Estimated by a model fitted to DFT

Formula, Symmetry, Case, Method, Remark, Result
4H-SiC, P63mc, N on Si's site next to P on Si's site, ML-HSE06, shallow levels aren't counted, (+/0) defect level above the top of the valence band 1.89 eV
cubic magnesia, Fm3̄m, Li–C defect pair (Li_Mg–Cᵢ), estimated HSE06, shallow levels aren't counted, (2-/3-) defect level above the top of the valence band 5.95 eV
SrTiO3, I4/mcm, "P migration by the vacancy mechanism, tetragonal, on O's site, paired with a vacancy of O, charge -1", ML-estimated HSE06, -, migration barrier 2.61 eV
o-hafnium dioxide, Pca2₁, Be–Sr defect pair (BeHf–SrHf), surrogate HSE06, -, binding energy of the complex (positive = bound) for Be_Hf× + Sr_Hf′′ ⇌ (Be_Hf-Sr_Hf)′′ 1.69 eV
corundum (aluminium oxide), -, Lu–O defect pair (LuAl–OAl), ML-predicted HSE06, -, binding energy of the complex (positive = bound) for Lu_Al× + O_Al× ⇌ (Lu_Al-O_Al)× 0.98 eV
hexagonal gallium(III) nitride, -, Be–Mn defect pair (Beᵢ–Mnᵢ), surrogate HSE06, shallow levels aren't counted, (3+/2+) defect level above the top of the valence band 1.32 eV
bixbyite yttrium(III) oxide, -, "Te hopping between interstitial positions, 2+ charge state", ML-HSE06, -, migration barrier 1.49 eV
cubic carbon, Fd3̄m, B–Cu defect pair (B_C–Cuᵢ), estimated HSE06, -, binding energy of the complex (positive = bound) for neutral pair from neutral constituents 5.08 eV